Zn2VPO7 in C2
functional: ML-DFT (r2SCAN)
conduction-band effective mass: 5 mₑ

CsSe4S5 in No. 2, (001) face
functional: ML-r2SCAN+rVV10
specific surface energy: 0.2 J/m^2

CaNiPt2 in R-3m
functional: ML-DFT (r2SCAN)
plasma frequency ωp: 3.4 eV

Cr(110) on Y2O3(110) (bixbyite structure)
functional: ML-r2SCAN+rVV10
remark: this method failed a lab check
ideal work of separation: 1.6 J/m^2

Re(0001)–1L-ZrNCl interface
functional: ML-r2SCAN+rVV10 with HSE06 band edges
remark: this method failed a lab check
Schottky barrier to the conduction band: 0.1 eV

LaSiF7 in No. 4
functional: ML-DFT (r2SCAN)
high-frequency dielectric constant: 2.1

Cs4RbRaReO8 in No. 15
functional: ML-DFT (r2SCAN)
high-frequency dielectric constant: 3.6

Bi in Ta at 600 K
functional: ML-DFT (r2SCAN)
free energy change per solute atom on segregation from the bulk to grain boundaries: -0.7 eV

Re(0001)/PbO(001) interface
functional: ML-r2SCAN+rVV10 with HSE06 band edges
Schottky barrier to the conduction band: 0.6 eV

amorphous Sr47Ti45Nb8 oxide
functional: ML-DFT (r2SCAN)
remark: a learned potential made the glass
DC dielectric constant: 17

MgMnNbSeCl12 in No. 148
functional: ML-r2SCAN+U+rVV10
effective mass of a hole (m*h): 6 mₑ

Cu2Au8Ge in No. 71, (001) face
functional: ML-DFT (r2SCAN)
work function φ: 4.9 eV

a-HfO2/AlGaAs2 insulator-semiconductor interface
functional: ML-r2SCAN with hybrid band edges
remark: a learned potential made the glass; this method failed a lab check
CBO (HfO2 relative to AlGaAs2): 1.3 eV

elemental tantalum in No. 229, Ti in dilute solid solution
functional: ML-DFT (r2SCAN)
solution energy relative to the elemental solute: 0.3 eV

a-HfO2 with a Co3Mo metal gate
functional: ML-DFT (r2SCAN)
remark: a learned potential made the glass; this method failed a lab check
effective work function of the metal on the dielectric: 4.2 eV

YGaO3 in No. 40, neutral V_Y defect, Y-rich chemical potentials
functional: ML-r2SCAN+rVV10
formation energy E_f: 14.3 eV

a-HfO2 with a crystalline HfZrN2 metal gate, with 2 O/nm² at the interface
functional: ML-DFT (r2SCAN)
remark: a learned potential made the glass; this method failed a lab check
effective work function of the metal on the dielectric: 3.8 eV

W0.78Si0.13B0.09O2.73 glass
functional: ML-r2SCAN+rVV10
remark: a learned potential made the glass
Young's modulus of elasticity: 39 GPa

ZrIrAs in No. 216
functional: ML-hybrid DFT (HSE06)
high-frequency dielectric constant: 15

B2P2H7F3 in No. 1
functional: ML-hybrid DFT (HSE06)
high-frequency dielectric constant: 2.3

Li2InBSe4 in No. 82
functional: ML-r2SCANh
remark: without LO-TO splitting
highest Γ-point phonon frequency: 567 cm⁻¹

ScMgZn4 in F-43m, (110) surface
functional: ML-DFT (r2SCAN)
work function φ: 4.2 eV

AlSbO4 in I41md
functional: ML-DFT (r2SCAN)
ε(0): 10

orthorhombic P2O5(100) on tetragonal La2O2Te(103)
functional: ML-r2SCAN+rVV10
remark: this method failed a lab check
ideal work of separation: 0.3 J/m^2

CdxMg1−xS (x = 0.1875)/Ge heterojunction grown on Ge(001)
functional: ML-HSE06 + SOC
remark: this method failed a lab check
band offset CBM(Ge) − CBM(Cd0.1875Mg0.8125S): -0.2 eV

Cs5Na6YCuP5 in P-4m2
functional: ML-r2SCAN+rVV10
B0: 24 GPa

Cu0.42Si0.25B0.33 glass
functional: ML-DFT (r2SCAN)
remark: a learned potential made the glass
formation energy per atom: 0.2 eV/atom

B2TiO5 in C2/c
functional: ML-r2SCAN+U
remark: without LO-TO splitting
highest Γ-point phonon frequency: 1485 cm⁻¹

Ba2MoTiO6 in No. 139
functional: ML-hybrid DFT (HSE06)
predicted band gap: 0.8 eV

BaCa6Zr4Sb2N8 in No. 1, neutral V_N defect, N-rich chemical potentials
functional: ML-DFT (r2SCAN)
formation energy E_f: 3.8 eV

Rb3Pa3As4P2 in P-1
functional: ML-r2SCAN+rVV10
conduction-band effective mass: 10 mₑ

aluminum chloride oxide in No. 31, (010) face
functional: ML-r2SCAN+U+rVV10
E_vac − E_VBM: 8.2 eV